According to ML-DFT-r2SCAN, La8BSc5Al2O24 [P-1] has a total (electronic + ionic) dielectric constant of 28.8.
At the ML-DFT-HSE06 level, Mg4V2O9 [P-3c1] shows a total (electronic + ionic) dielectric constant of 17.6.
At the ML-PBE0 level, HoSmO3 [Pnma] shows a total (electronic + ionic) dielectric constant of 31.2.
According to ML-r2SCAN+U and HSE06, LaAlO3 [R-3c] has a total (electronic + ionic) dielectric constant of 27.0.
According to ML-DFT-r2SCAN, SrB4O6Cl2 [P-1] has a total (electronic + ionic) dielectric constant of 5.24.
According to ML-HSEsol, KHAs2O6 [P21/c] has a total (electronic + ionic) dielectric constant of 6.36.
According to ML-DFT-r2SCAN, Na2Ca3As4O14 [P-1] has a total (electronic + ionic) dielectric constant of 9.2.
According to ML-HSEsol, BeMgSe2 [P-4m2] has a total (electronic + ionic) dielectric constant of 7.3.
At the ML-r2SCAN and HSE06 level, Sr10Ga2Sn3O16 [C2/c] shows a total (electronic + ionic) dielectric constant of 15.4.
At the ML-HSEsol level, InCu2BS4 [I-4] shows a total (electronic + ionic) dielectric constant of 9.1.
According to ML-PBE0, cesium niobate (CsNbO3) [P4mm] has a total (electronic + ionic) dielectric constant of 19.3.
According to ML-DFT-r2SCAN, GaZnPS [Pbcm] has a total (electronic + ionic) dielectric constant of 10.3.